Surrogate-model predictions for known or invented materials:

When In0.5Ga0.5P/In0.9375Al0.0625As0.75P0.25 on InP(001) is calculated with ML-HSE06+SOC (remark: this method failed a lab check), the valence band offset of In0.5Ga0.5P with respect to In0.9375Al0.0625As0.75P0.25 is -0.23 eV.
When the junction between AlAs1−xSbx (x = 0.25) and In0.1875Al0.5625Ga0.25As0.875Sb0.125 on a (110) Ge substrate is calculated with ML-HSE06+SOC (remark: this method failed a lab check), the valence band offset of AlAs0.75Sb0.25 with respect to In0.1875Al0.5625Ga0.25As0.875Sb0.125 is -0.08 eV.
When the junction between InSb and InxAl1−xAs (x = 0.5625) on a (001) In0.9375Al0.0625As substrate is calculated with ML-HSE06+SOC (remark: this method failed a lab check), the valence band offset of InSb with respect to In0.5625Al0.4375As is 1.09 eV.
We ran ML-HSE06+SOC on the junction between InAs1−xPx (x = 0.6875) and AlxGa1−xSb (x = 0.125) on a (001) InP substrate (remark: this method failed a lab check) and found that its valence band offset of InAs0.3125P0.6875 with respect to Al0.125Ga0.875Sb is -1.02 eV.
When In0.3125Al0.25Ga0.4375As0.25P0.75/In0.875Al0.125As0.125P0.875 on In0.0625Al0.9375As(001) is calculated with ML-HSE06+SOC (remark: this method failed a lab check), the valence band offset of In0.3125Al0.25Ga0.4375As0.25P0.75 with respect to In0.875Al0.125As0.125P0.875 is -0.07 eV.
When the junction between AlN and In0.125Al0.375Ga0.5N on a (10−10) AlN substrate is calculated with ML-HSE06+SOC (remark: this method failed a lab check), the valence band offset of AlN with respect to In0.125Al0.375Ga0.5N is -0.80 eV.
When the junction between In0.5625Ga0.4375As0.0625P0.9375 and AlxGa1−xAs (x = 0.625) on a (001) GaAs substrate is calculated with ML-HSE06+SOC (remark: this method failed a lab check), the valence band offset of In0.5625Ga0.4375As0.0625P0.9375 with respect to Al0.625Ga0.375As is -0.06 eV.
When the junction between InxAl1−xAs (x = 0.8125) and GaAs1−xSbx (x = 0.9375) on a (001) InP substrate is calculated with ML-HSE06+SOC (remark: this method failed a lab check), the valence band offset of In0.8125Al0.1875As with respect to GaAs0.0625Sb0.9375 is -0.82 eV.